ML-HSE06 with spin–orbit coupling gives the interface of AlₓGa₁₋ₓSb (x = 0.0625) with AlAs, (110) orientation, at the in-plane lattice constant of In₀.₅₆₂₅Al₀.₄₃₇₅P (remark: this method failed a lab check) an electron barrier from the first layer into the second of 0.17 eV.

ML-r2SCAN+rVV10 gives the (100) face of AlO₄Pa (space group C2/m, no. 12) an ionization energy of 7.40 eV.

ML-r2SCAN predicts that the (101̄2) face of Ga₂Mg₂S₄Se (space group P3̄m1, no. 164) has a surface energy of 0.42 J/m².

ML-r2SCAN+U predicts that Co₂Mn₃Nd₄O₁₅Sm (space group R3̄, no. 148) has a hole mass of 1.25 m_e.